Machine-learning estimates, not calculations

1. tetragonal tin(II) oxide, La diffusing interstitially, charge state +3: estimated r2SCAN migration barrier 1.06 eV